Approximate values: calculated results with some random noise added.

Using approximate r2SCAN+rVV10, we find that the work of separation (WoS) for Pnma LaYO<sub>3</sub>(100)/Ia-3d Y<sub>3</sub>Al<sub>5</sub>O<sub>12</sub>(110) is about 2.66 J m-2.
We report the approximate r2SCAN meta-GGA segregation energy from bulk InP for interfacial Sn occupying Ga or In lattice sites in the In<sub>0.5</sub>Ga<sub>0.5</sub>As/InP(001) heterostructure (incorporated dose: 1.43x10^14 at/cm2) as -0.17 eV.
The entry for Be on Al's site next to C on N's site in wurtzite AlN (P63mc) records the approximate HSE06 hybrid DFT complex binding energy for neutral pair from neutral constituents (positive if bound) as 1.11 eV.
Estimated solute-vacancy binding energy (positive = attractive) for diffusion of the Ag<sub>Pt</sub>-V<sub>Pt</sub> complex in fcc platinum (approximate r2SCAN meta-GGA): about -0.03 eV.
In this work, the ε(-/0) − E<sub>v</sub> for the Cu<sub>i</sub>–Mg<sub>Si</sub> complex in alpha-quartz silica (remark: Mg_Si–Cu_i(0) can rearrange into a lower defect; Mg_Si–Cu_i can rearrange into a lower defect) at the approximate r2SCAN meta-GGA level is 2.7 eV.
Estimated ε(2-/-) − E<sub>v</sub> for the H<sub>i</sub>–Nb<sub>Hf</sub> complex in baddeleyite-type hafnium oxide (approximate HSE06 hybrid DFT): 5.0 eV.
Approximate r2SCAN meta-GGA predicts the change in band lineup (In<sub>0.5</sub>Al<sub>0.5</sub>As minus InP) for interfacial Sc occupying Al or In lattice sites in the In<sub>0.5</sub>Al<sub>0.5</sub>As/InP(001) heterostructure (incorporated dose: 1.43x10^14 at/cm2) to be about -0.01 eV.
Result for the In<sub>Ge</sub>–Ga<sub>Ge</sub> complex in germanium-I, approximate r2SCAN meta-GGA level, complex binding energy for (Ga<sub>Ge</sub>-In<sub>Ge</sub>)<sup>2-</sup> formed from Ga<sub>Ge</sub><sup>-</sup> + In<sub>Ge</sub><sup>-</sup> (positive if bound): about -0.69 eV.
When 1L-Mo<sub>0.5</sub>W<sub>0.5</sub>Se<sub>2</sub>/1L-MoSe<sub>2</sub> is treated with approximate r2SCAN+rVV10 with HSE06 band edges, the conduction band offset (Mo<sub>0.5</sub>W<sub>0.5</sub>Se<sub>2</sub> relative to MoSe<sub>2</sub>) is 0.23 eV.
The approximate r2SCAN meta-GGA value of the migration barrier E<sub>m</sub> in the [0 0 1] direction for diffusion of the Sc<sub>Zr</sub>-V<sub>Zr</sub> complex in monoclinic zirconia (net charge -5) (remark: The guest and the vacancy have formal charges of one sign, so they may repel, and be kept together only by the definition) is 2.10 eV.
Result for I4/mmm Na2HgO2(110) on P-4m2 InGaAs2(100) [zincblende (110)], approximate r2SCAN+rVV10 with HSE06 band edges level, conduction band offset (Na<sub>2</sub>HgO<sub>2</sub> relative to InGaAs<sub>2</sub>): 0.3 eV.
As for PtBi on ZnO(10-10) (remark: this method failed its lab check), the Φ<sub>Bn</sub> with approximate r2SCAN with HSE06 band edges comes out at about 0.26 eV.
In the approximate r2SCAN meta-GGA description of substitutional Be on Ge or Si sites at the Si<sub>0.5</sub>Ge<sub>0.5</sub>/Si(001) interface (incorporated dose: 0.84x10^14 at/cm2) (remark: the alloy is an ordered stand-in), the segregation energy from bulk Si<sub>0.5</sub>Ge<sub>0.5</sub> is 0.10 eV.
We consider N on O's site next to N on O's site in anatase TiO2 (I41/amd) (remark: a level of N_O–N_O may be missing), for which the approximate HSE06 hybrid DFT complex binding energy for neutral pair from neutral constituents (positive if bound) is about 1.46 eV.
Approximate r2SCAN+rVV10 with HSE06 band edges predicts the Φ<sub>Bp</sub> for Pm-3m RuAl(110)/Pnma GdAlO<sub>3</sub>(100) (remark: this method failed a lab check: a barrier's change between two metals on one substrate; 4f levels left out) to be about 4.76 eV.
Turning to diffusion of the Zr<sub>Al</sub>-V<sub>Al</sub> complex in zinc-blende aluminum arsenide (doubly negative), the approximate r2SCAN meta-GGA peak energy of the highest guest-atom jump amounts to about 0.68 eV.
